cubic MgMnNiIr (space group F-43m)
functional: ML-DFT-r2SCAN
visible light transmittance of a 10 nm film: 25.5 %